Q: What does ML-HSE06 give for Ba₂Sb₂Te (#72)?
A: The estimated band gap is 0.58 eV.

Q: What does ML-r2SCAN give for the (0001) surface plane of CsN₃O₁₁U (#167) (from the bulk band edges)?
A: The ionization energy is 7.54 eV.

Q: What does ML-r²SCAN+rVV10 with HSE06 band edges give for monoclinic Zn₂V₂O₇(021) covered by monoclinic NbSb₂(20-1) (remark: this method failed a lab check)?
A: The electron barrier is 0.35 eV.

Q: What does ML-r²SCAN and r²SCAN+rVV10 give for S₄SnSr₃ (#217)?
A: The static permittivity is 27.6.

Q: What does ML-r2SCAN give for Bi₂Ge₂Se₅ (#164)?
A: The hole mass is 0.37 m_e.

Q: What does ML-r2SCAN give for the (11-21) surface of Ra5ScO6 (P63mc)?
A: The work function is 2.29 eV.

Q: What does ML-r2SCAN give for AlMnS₆Tl₂ (#15) (at 300 K)?
A: The isotopically pure lattice thermal conductivity is 0.81 W/(m K).

Q: What does an ML model of the study of adsorption in HSE06 (starting from r²SCAN's structures) give for the (211) surface of Nb4AgSi (P4/mcc)?
A: The adsorption energy of HCOO by HSE06 is -3.28 eV.

Q: What does ML-r2SCAN give for CoMn₃Nb₂₄OsTi₃ (#1)?
A: The bulk modulus is 163 GPa.

Q: What does ML-HSE06 give for the (100) surface of Rb3AsO4 (Pnma) (from the bulk band edges)?
A: The ionization energy is 6.01 eV.

Q: What does ML-r2SCAN give for AlCoSc₃ (#12)?
A: The phonon-limited resistivity at 300 K is 111 μΩ cm.

Task: estimate the ML-r2SCAN result for amorphous 97GeO₂·3SiO₂ (remark: a learned potential made the glass).
Answer: static dielectric constant 5.54

Task: estimate the ML-r2SCAN result for C₂GeNb₄Sb (#187).
Answer: plasma frequency 4.51 eV

Q: What does ML-r²SCAN+U give for FeO₈SbTi₂ (#65)?
A: The estimated band gap is 2.11 eV.

Q: What does ML-r²SCAN+rVV10 give for β′-NbRu(110) grown on orthorhombic La₂TiO₅(100), coincidence cell 2 (remark: this method failed a lab check)?
A: The work of separation is 2.08 J/m².

Task: estimate the ML-r2SCAN result for the (010) surface plane of Hf₃Rh (#63).
Answer: surface energy 1.80 J/m2